Rough figures, taken from calculations and perturbed at random

| Crystal | Space group | Case | Method | Remark | Complex binding energy (isolated defects minus complex) for P_Si^{+1} + V_Si^{0} → (P_Si–V_Si)^{+1} [eV] |
|---|---|---|---|---|---|
| HfSiO4 | I41/amd | P on Si's site next to a vacancy of Si | approximate HSE06 | P_Si–v_Si(+1) can rearrange into a lower defect; P_Si–v_Si can rearrange into a lower defect; v_Si(0) can rearrange into a lower defect; v_Si can rearrange into a lower defect | -0.02 |